Estimates for ideal, clean interfaces

I41/amd GdVO4(100) on R-3m SrNiF6(10-10); surrogate r2SCAN+rVV10; work of separation: 1.05 J/m²
ThN(100) (Fm-3m)/InSe(0001) (P-6m2); surrogate r2SCAN+rVV10 (remark: this method failed a lab check: work of separation); work of separation: 1.29 J/m²
SiO2(111) (α-cristobalite structure) with an Ir(111) overlayer; surrogate r2SCAN+rVV10 (remark: this method failed a lab check: a work of adhesion's change between two substrates); work of separation: 0.77 J/m²
Pb(111) (Fm-3m)/AlGaN2(010) (Pmc21) [wurtzite (10-10)]; surrogate r2SCAN+rVV10 (remark: this method failed a lab check: work of separation); work of separation: 1.2 J/m²
Sc3InN(100) (Pm-3m)/SrAu2O4(112) (I41/a); surrogate r2SCAN+rVV10 (remark: this method failed a lab check: work of separation); work of separation: 6.12 J/m²
MgB9N(0001) (R-3m)/Ta2O5(100) (C2/c); surrogate r2SCAN+rVV10; work of separation: 1.68 J/m²
Al(111) (Fm-3m)/Pd2Si(0001) (P-62m); surrogate r2SCAN+rVV10; work of separation: 2.76 J/m²
NdSe(100) (Fm-3m)/V8N(110) (P42/mnm); surrogate r2SCAN+rVV10; work of separation: 2.4 J/m²
MgPd(100) (Pm-3m)/HfSi(001) (Pnma); surrogate r2SCAN+rVV10; work of separation: 3.37 J/m²
C2/m Sr2Ru3O10(100) on R-3 ZnSnF6(01-12); surrogate r2SCAN+rVV10 (remark: this method failed a lab check: work of separation); work of separation: 0.5 J/m²
Pnnm PtGe2(110) on P6/mmm MgB2(10-10); surrogate r2SCAN+rVV10; work of separation: 2.09 J/m²
Au(111) (Fm-3m)/Pr2O2S(0001) (P-3m1); surrogate r2SCAN+rVV10 (remark: this method failed a lab check: work of separation); work of separation: 0.94 J/m²
Yb(111) (Fm-3m)/HfIr3(110) (Pm-3m); surrogate r2SCAN+rVV10; work of separation: 3.47 J/m²
Sr(001) on WSi2(001) (molybdenum disilicide structure); surrogate r2SCAN+rVV10 (remark: this method has passed no lab check, and failed one on pairs that react); work of separation: 2.16 J/m²
WC(10-10) (P-6m2)/YbSi2(11-21) (P6/mmm); surrogate r2SCAN+rVV10; work of separation: 3.04 J/m²
HfO2(001) (baddeleyite structure) with a TiAl(101) overlayer; surrogate r2SCAN+rVV10 (remark: this method failed a lab check: a work of adhesion's change between two substrates); work of separation: 1.96 J/m²
LiYF4(112) (scheelite structure) with an Al(111) overlayer; surrogate r2SCAN+rVV10 (remark: this method failed a lab check: a work of adhesion's change between two substrates); work of separation: 0.37 J/m²
Ag3Sn(001) (Pmmn)/WB(001) (I41/amd); surrogate r2SCAN+rVV10; work of separation: 2.07 J/m²
Mo3Si(111) (Pm-3n)/CaSnF6(01-12) (R-3); surrogate r2SCAN+rVV10 (remark: this method failed a lab check: work of separation); work of separation: 1.4 J/m²
Fm-3m Pt(110) on Cmc21 Si2N2O(110); surrogate r2SCAN+rVV10 (remark: this method failed a lab check: work of separation); work of separation: 2.05 J/m²
CuMnAs(001) (P4/nmm)/Y4C5(010) (Pbam); surrogate r2SCAN+rVV10; work of separation: 2.59 J/m²
SrGa4(101) (I4/mmm)/PdTe(10-10) (P63/mmc); surrogate r2SCAN+rVV10; work of separation: 1.12 J/m²
Im-3m Mo(110) on Pmmn Cu3Al(100); surrogate r2SCAN+rVV10; work of separation: 4.06 J/m²
ZrRh3(100) (Pm-3m)/Ca2AsI(10-14) (R-3m); surrogate r2SCAN+rVV10 (remark: this method failed a lab check: work of separation); work of separation: 1.91 J/m²
NiSi(111) (Pnma)/RuAl(110) (Pm-3m); surrogate r2SCAN+rVV10; work of separation: 4.4 J/m²
AuSn(0001) (P63/mmc)/RuAl(110) (Pm-3m); surrogate r2SCAN+rVV10; work of separation: 2.72 J/m²
Sb2Te(0001) (P-3m1)/CuMnAs(100) (P4/nmm); surrogate r2SCAN+rVV10; work of separation: 1.11 J/m²
PbS(110) (Fm-3m)/SiC(110) (F-43m); surrogate r2SCAN+rVV10; work of separation: 1.84 J/m²
P-3m1 SiTe2(10-10) on F-43m ZnS(111)A; surrogate r2SCAN+rVV10 (remark: this method failed a lab check: work of separation); work of separation: 0.81 J/m²
Ni2In3(01-11) (P-3m1)/WC(10-10) (P-6m2); surrogate r2SCAN+rVV10; work of separation: 2.62 J/m²
NbIr(101) (P4/mmm)/BaBr2(001) (Pnma); surrogate r2SCAN+rVV10 (remark: this method failed a lab check: work of separation); work of separation: 0.82 J/m²
GaP(100) (F-43m)/Bi2SiO5(110) (Cmc21); surrogate r2SCAN+rVV10; work of separation: 1.39 J/m²